Surrogate-model predictions

- HfZrO4 [Pc], substitutional P on the O site adjacent to Y at a site normally held by Zr, an ordered alloy: surrogate HSE06 (remark: shallow levels aren't counted) +4/+2 charge-state transition energy above the VBM 2.24 eV
- 4H-SiC, Mg on the Si sublattice with the B-on-Si substitution as its nearest neighbour: ML-HSE06 binding energy, neutral complex from neutral partners 0.89 eV